Surrogate-model predictions

Compound; Space group; Case; Theory; Result
monoclinic gallium sesquioxide; -; defect pair of a Li interstitial and a P-on-O substitution; ML-estimated HSE06; pair binding energy for E_F = E_v + E_g/2 (positive = bound) -0.07 eV
monoclinic hafnium(IV) oxide; P21/c; defect pair of a vanadium interstitial and a Mn-on-Hf substitution; ML-estimated HSE06; pair binding energy for Mn_Hf′′ + vanadium_i^{•} → (Mn_Hf–vanadium_i)′ (positive = bound) 1.58 eV
diamond cubic elemental silicon; -; defect pair of a H interstitial and a Be interstitial; ML-predicted HSE06; pair binding energy for Be_i^{×} + H_i^{•} → (Be_i–H_i)^{•} (positive = bound) 1.75 eV
3C-carborundum; F-43m; defect pair of a Ni interstitial and a Cl-on-C substitution; ML-estimated HSE06; pair binding energy for Cl_C^{•} + Ni_i^{×} → (Cl_C–Ni_i)^{•} (positive = bound) 0.49 eV
zinc-blende gallium monoarsenide; -; defect pair of a La-on-Ga substitution and a Ca-on-Ga substitution; surrogate HSE06; pair binding energy for E_F = E_v + E_g/2 (positive = bound) -0.04 eV
anatase titanium(IV) oxide; I41/amd; defect pair of an Y-on-Ti substitution and a Sr-on-Ti substitution; ML-estimated HSE06; pair binding energy for Sr_Ti^{•} + Y_Ti^{×} → (Sr_Ti–Y_Ti)^{•} (positive = bound) 0.26 eV
InGaZnO4; P2/m; Al on Zn's site next to Si on Zn's site, an ordered alloy; ML-predicted HSE06; pair binding energy for E_F = E_v + E_g/2 (positive = bound) -0.64 eV
tetragonal hafnium(IV) silicate (HfSiO4); I41/amd; defect pair of a N-on-O substitution and a La-on-Hf substitution; ML-HSE06; pair binding energy for La_Hf′ + N_O^{•} → (La_Hf–N_O)^{×} (positive = bound) 0.79 eV